Surrogate-model predictions

ML-estimated r2SCAN+rVV10 predicts that the BaO-terminated BaZrO3(001)–Ag(001) interface (remark: this method failed a lab check: a work of adhesion's change between two substrates) has an interfacial cleavage energy of 0.61 J m⁻².
ML-estimated r2SCAN+rVV10 gives a fcc Pd(100)/fluorite CaF2(111) stack (remark: this method failed a lab check: work of separation) a work of separation (WoS) of 0.52 J m⁻².